# Estimates from a network trained on simulations for materials that may not exist

Sr substituting for Cs in monoclinic Cs3CdTe3 (C2/m, monoclinic) was studied in ML-HSE06 (remark: further charges may be stable), where its (+1/0) charge transition level above the VBM equals 1.63 eV. monoclinic KGd(CS3)2 (C2/c, monoclinic) was studied in ML-r2SCAN and HSE06, where its high-frequency dielectric constant ε_∞ equals 4.08. Within ML-r2SCAN+rVV10, TaB(010) [Cmcm] on Cu2O(110) [Pn-3m] (remark: this method failed a lab check) is found to have an interface separation energy of 4.47 J/m^2. Within ML-HSE06, cubic Mg4B6O12Te(100) (I-43m, cubic) (from the bulk band edges) is found to have an ionization potential of 7.92 eV. CuAu(101) deposited on LiAlO2(100) (γ-LiAlO2 structure) was studied in ML-r2SCAN+rVV10 with HSE06 band edges, where its n-SBH equals 2.82 eV. Sc substituting for Mg in cubic Mg3ZnO4 (P-43m, cubic) was studied in an ML model of the study of a defect (r2SCAN, against HSE06's band edges) (remark: further charges may be stable), where its defect formation energy at mid-gap under the most favorable growth conditions equals -0.48 eV. Within ML-HSE06+SOC, the junction between Ge and Si0.3125Ge0.6875, strained to GaAs (001) (remark: this method failed a lab check) is found to have a valence band discontinuity ΔE_v (positive if higher in Ge) of 0.23 eV. Within ML-r2SCAN+rVV10 with HSE06 band edges, TmNiSb(110) [F-43m]/YSF(10-10) [P6_3/mmc], lattice match 2 (remark: 4f levels left out) is found to have a valence band discontinuity ΔE_v (positive if higher in TmNiSb) of 2.75 eV.